1. Al91H9 glass (at.%, density 2.326 g/cm³): ML-r2SCAN+rVV10 (remark: a learned potential made the glass) energy of formation 0.12 eV per atom
2. amorphous Sb78Te16Se6: ML-r2SCAN+rVV10 (remark: a learned potential made the glass) energy of formation 0.08 eV per atom
3. (SiO2)0.875(P2O5)0.042(MgO)0.083 glass: ML-r2SCAN+rVV10 (remark: a learned potential made the glass) energy of formation -2.91 eV per atom
4. Al42Ti34C24 glass (at.%): ML-r2SCAN (remark: a learned potential made the glass) energy of formation -0.36 eV per atom
5. (GeO2)0.701(Ta2O5)0.299 glass: ML-r2SCAN+rVV10 (remark: a learned potential made the glass) energy of formation -2.36 eV per atom
6. amorphous Zn69Ga21Fe10 oxide: ML-r2SCAN+rVV10 (remark: a learned potential made the glass) energy of formation -1.71 eV per atom
7. Ni35Co27Hf26Ta12 glass (at.%): ML-r2SCAN (remark: a learned potential made the glass) energy of formation -0.18 eV per atom
8. (ZnO)0.34(ZrO2)0.32(WO3)0.21(GeO2)0.13 glass: ML-r2SCAN+rVV10 (remark: a learned potential made the glass) energy of formation -2.48 eV per atom
9. (SnO2)0.75(SiO2)0.25 glass: ML-r2SCAN+rVV10 (remark: a learned potential made the glass) energy of formation -1.99 eV per atom
10. Ni22As73H5 glass (at.%, density 2.205 g/cm³): ML-r2SCAN+rVV10 (remark: a learned potential made the glass) energy of formation 0.00 eV per atom
11. Hf13B73P14 glass (at.%): ML-r2SCAN (remark: a learned potential made the glass) energy of formation -0.22 eV per atom
12. Ga0.65Ta0.35O0.722N0.752 glass: ML-r2SCAN+rVV10 (remark: a learned potential made the glass) energy of formation -1.61 eV per atom
13. amorphous Mn61Al22In17: ML-r2SCAN (remark: a learned potential made the glass) energy of formation 0.11 eV per atom
14. amorphous La85H15 at 2.124 g/cm³: ML-r2SCAN+rVV10 (remark: a learned potential made the glass) energy of formation -0.08 eV per atom
15. (HfO2)0.693(Al2O3)0.183(Ta2O5)0.124 glass: ML-r2SCAN+rVV10 (remark: a learned potential made the glass) energy of formation -3.45 eV per atom
16. amorphous Nb71Sc29 oxide: ML-r2SCAN+rVV10 (remark: a learned potential made the glass) energy of formation -3.10 eV per atom
17. (Al2O3)0.333(TiO2)0.573(SrO)0.093 glass: ML-r2SCAN+rVV10 (remark: a learned potential made the glass) energy of formation -3.27 eV per atom
18. Y41Te15Se44 glass (at.%): ML-r2SCAN+rVV10 (remark: a learned potential made the glass) energy of formation -1.61 eV per atom
19. Si0.55Y0.36Ca0.09O1.014N0.477 glass: ML-r2SCAN+rVV10 (remark: a learned potential made the glass) energy of formation -2.72 eV per atom
20. Al0.94Mg0.06O0.813N0.438 glass: ML-r2SCAN+rVV10 (remark: a learned potential made the glass) energy of formation -2.50 eV per atom
21. (B2O3)0.29(Al2O3)0.194(SiO2)0.387(La2O3)0.129 glass: ML-r2SCAN+rVV10 (remark: a learned potential made the glass) energy of formation -3.03 eV per atom
22. amorphous Y57Te34W9 oxynitride with 17% N: ML-r2SCAN+rVV10 (remark: a learned potential made the glass) energy of formation -2.58 eV per atom
23. amorphous Zr17In31Se41Te11: ML-r2SCAN+rVV10 (remark: a learned potential made the glass) energy of formation -0.66 eV per atom
24. (SiO2)0.508(ZnO)0.411(In2O3)0.081 glass: ML-r2SCAN+rVV10 (remark: a learned potential made the glass) energy of formation -2.35 eV per atom